Assume the ML-estimated volume per atom of Zn10NiP8Rh18 is 13.63 Å³. Assume the ML-estimated volume per atom of MnNa$_{2}$O$_{2}$ is 12.88 Å³. Assume the ML-estimated volume per atom of Nd2Ge2O7 is 12.80 Å³. Assume the ML-estimated volume per atom of Cl$_{0.7}$N$_{0.3}$H$_{6}$ZnC$_{3}$PO$_{5}$ is 10.37 Å³. Assume the ML-estimated volume per atom of SmNaH$_{2}$S$_{2}$O$_{9}$ is 12.27 Å³. Assume the ML-estimated volume per atom of Ni$_{4}$Co$_{3}$Pr$_{2}$Hf$_{6}$ is 19.22 Å³. Assume the ML-estimated volume per atom of CuIn4H3IN2Cl is 19.42 Å³. Assume the ML-estimated volume per atom of Na0.9Cs0.1F is 13.95 Å³. Assume the ML-estimated volume per atom of BeAs is 14.57 Å³. Assume the ML-estimated volume per atom of MgNd2O5Sr is 14.40 Å³.